These calculated values have been blurred a little, so none is exact.

Applied to a Ta–Si defect pair (Ta(Zr)–Si(Zr)) in baddeleyite (ZrO2), approximate HSE06 gives the complex binding energy for neutral pair from neutral constituents (positive if bound) as about 0.2 eV.
Q: What is the approximate r²SCAN+rVV10 with HSE06 band edges valence band step from the substrate to the film for AgScO2(0001) on top of ZnO(0001)A? A: 0.42 eV.
For Ga on Al's site next to Y on Al's site in wurtzite AlN (P63mc) (remark: at or just beyond a band edge in HSE06), the E_CBM - E(0/−) expected from approximate HSE06 is -0.3 eV.
Approximate r2SCAN predicts the E(Ga site, 2nd GaAs atomic layer) − E(main interface site) for interfacial Mg occupying Al or Ga lattice sites in the Al0.5Ga0.5As/GaAs(001) heterostructure (1.56×10¹⁴ per cm²) to be 0.06 eV.
The table lists the approximate r2SCAN grain-boundary segregation free energy ΔG_seg for boron in hexagonal close-packed cobalt at 500 K as about -1.02 eV.
Based on approximate r2SCAN, the impurity segregation energy (interface minus bulk GaAs) for interfacial Te occupying As or P lattice sites in the In0.5Ga0.5P/GaAs(001) heterostructure (0.78×10¹⁴ per cm²) is estimated at -0.04 eV.
The short answer is that the approximate r²SCAN+rVV10 work of separation for a hexagonal YSi2(10-10)/TaS2(0001) stack is 0.5 J m⁻².
For an Y–C defect pair (Y(Hf)–C(O)) in polar orthorhombic HfO2 (Pca21, No. 29), the E(+/0) - E_VBM at the approximate r2SCAN level of theory is 2.20 eV.
